About these data: all values are estimated by a machine-learned model of the named method and are neither calculated nor measured. Some random noise has been added.

Density functional theory with ML-HSE puts the binding energy (positive if they attract) (between neutral defects) for the Ta–F complex (Ta_{Al}–F_{As}) in AlAs at 0.27 eV.
Applied to interstitial vanadium adjacent to nitrogen substituting for oxygen in monoclinic ZnGaInO<sub>4</sub> (No. 10, alloy with ordered site occupancy), ML-HSE gives the binding energy of the complex (energy cost of separating the pair) for neutral defects as 3.3 eV.
For the Pd (111)/PdCoO2 (01-12) interface with nitrogen at an areal density of 7.7 nm^-2 (remark: this method has passed no lab check, and failed one on pairs that react), the ML-r2SCAN+rVV10 relaxed interfacial work of separation is 0.7 J/m2.
[ML-HSE] The binding energy for a complex of substitutional carbon on the Se site and a single manganese adatom at nearest-neighbour separation in WSe2 monolayer (remark: all defects neutral) is 3.2 eV.
Question: For an interface holding 0.86 ML of oxygen between La (111) and HfC (001) (remark: not checked against measurements), what is the interfacial work of separation in ML-r²SCAN? Answer: about 1.4 J/m2.
Density functional theory with ML-HSE puts the complex binding energy (neutral pair from neutral constituents, energy cost of separating the pair) for the Ti–Mo complex (TiSi–MoSi) in diamond cubic Si at 2.1 eV.
